Within ML-r2SCAN+rVV10 with HSE06 band edges, R-3m Sr2NI(0001) on P-3m1 SnS2(0001) is found to have a ΔEv (Sr2NI relative to SnS2) of 1.02 eV.
Ge4AlSi3 (space group R-3m, rhombohedral) was studied in ML-DFT-r2SCAN, where its bulk modulus B0 equals 76 GPa.
LaIn0.25Lu0.75O3/LaScO3 on Ba0.5Pb0.5TiO3(001) was studied in an ML model of a dielectric-dependent hybrid with spin–orbit coupling (remark: this method failed a lab check), where its ΔEc (LaScO3 relative to LaIn0.25Lu0.75O3) equals -0.29 eV.
amorphous silicon yttrium oxynitride (Si0.9Y0.1O1.517N0.289) was studied in ML-DFT-r2SCAN (remark: a learned potential made the glass), where its estimated band gap Eg including band-tail states equals 3.85 eV.
Within ML-r2SCAN+rVV10 with HSE06 band edges, In(101) bonded to LaOCl(001) is found to have a Schottky barrier to the conduction band of 1.45 eV.
Within ML-r2SCAN with HSE06 band edges, Ca_Zn in Ca4ZnO5 (space group C2/m, monoclinic) (in the growth that favours it most) (remark: further charges may be stable) is found to have a ΔHf (EF = E_VBM + Eg/2) of -0.07 eV.
Within ML-r2SCAN+D3, amorphous Se0.61As0.25Ga0.14 (remark: a learned potential made the glass) is found to have an estimated Eg excluding tail states of 1.60 eV.
the (10-14) Rh2Ni3Sc surface (space group P-3m1, trigonal) was studied in ML-DFT-r2SCAN, where its work function equals 4.34 eV.
CuSnO3 (space group P6_3/mmc, hexagonal) was studied in ML-r2SCAN+U, where its rigidity modulus equals 57 GPa.
Within ML-DFT-r2SCAN, amorphous Nb78Be13Ta9 oxide (remark: a learned potential made the glass) is found to have a dielectric constant κ (static) of 21.9.
a film of YF3(010) on cubic CsPbBr3(100) was studied in ML-r2SCAN+rVV10 (remark: this method failed a lab check), where its work per unit area to separate the interface into two free surfaces equals 0.35 J/m².
Within ML-DFT-r2SCAN, a dilute Ca solute in Mo (space group Im-3m) is found to have a solution energy relative to the elemental solute of 2.86 eV.
CsNbTeO6 (space group P4_122, tetragonal) was studied in ML-DFT-HSE06, where its optical dielectric constant equals 3.89.
The (110) surface of HoY2Si (space group Cmcm) was studied in ML-DFT-r2SCAN, where its r2SCAN-calculated hydrogen adsorption energy ΔE_H equals -1.16 eV.
Mg2Ti2Ir3 (space group R-3m, rhombohedral) was studied in ML-DFT-r2SCAN, where its bulk modulus B0 equals 142 GPa.
Within ML-DFT-r2SCAN, SrTb2O4 (space group Pnma, orthorhombic) (remark: without LO-TO splitting) is found to have a top zone-centre optical mode of 619 1/cm.
Within ML-DFT-HSE06, the (010) surface of NaYSi2O6 (space group P21/c) (from the bulk band edges) is found to have an ionization energy of 8.27 eV.
Within ML-DFT-r2SCAN, Mg2Si2C2O3 (space group P-3m1, trigonal) is found to have a formation energy per atom of -1.86 eV per atom.
amorphous Ti0.68Co0.21C0.11 was studied in ML-DFT-r2SCAN (remark: a learned potential made the glass), where its energy of formation equals -0.20 eV per atom.
Within ML-DFT-r2SCAN, the (0 0 1) RhPt2Cu surface (space group R-3m, rhombohedral) is found to have a work function of 5.33 eV.
amorphous SiO2/HfO2 with a mixed-oxide dipole layer (75% W, 25% B) was studied in ML-DFT-r2SCAN (remark: a learned potential made the glass; this method failed a lab check; the HfO2 is largely crystalline), where its ΔVT equals -0.209 V.
Within ML-r2SCAN and r2SCAN+rVV10, SiAs (space group C2/m, monoclinic) is found to have an εs of 10.3.
Within ML-DFT-r2SCAN, BaGeAl (space group Pnma) is found to have a rigidity modulus of 24.7 GPa.
Li2CaThS4 (space group P2/m, monoclinic) was studied in ML-DFT-r2SCAN, where its me* equals 0.70 m0.
Within ML-r2SCAN with hybrid band edges, amorphous Ga0.8Hf0.2O1.6 on monolayer WSe2 (remark: a learned potential made the glass; this method failed a lab check) is found to have a conduction band offset (Ga0.8Hf0.2O1.6 relative to WSe2) of -0.14 eV.
Within ML-DFT-r2SCAN, Hf5TlB8Bi (space group Pm) is found to have an estimated E_gap of 0.00 eV.
Within ML-r2SCAN+rVV10, amorphous silicon zirconium oxynitride (Si0.6Zr0.4O1.042N0.639) (remark: a learned potential made the glass) is found to have a mass per unit volume of 3.89 g/cc.
Within ML-DFT-r2SCAN, the (2 0 -1) Na2In2HfS4 surface (space group C2/m, monoclinic) is found to have an E_surf of 0.21 J/m².
Within ML-r2SCAN+U, MnMgCr(PO4)2 (space group P-1) (remark: without LO-TO splitting) is found to have a top zone-centre optical mode of 1135 1/cm.
NiRuSe6 (space group C2/m) was studied in ML-DFT-r2SCAN, where its rigidity modulus equals 33.0 GPa.
the (0 1 0) Co19Hf5 surface (space group Pmm2, orthorhombic) was studied in ML-DFT-r2SCAN, where its r2SCAN-calculated hydrogen adsorption energy ΔE_H equals -0.90 eV.
amorphous Si0.4Al0.33B0.27O1.7 was studied in ML-r2SCAN+rVV10 (remark: a learned potential made the glass), where its mass per unit volume equals 2.30 g/cc.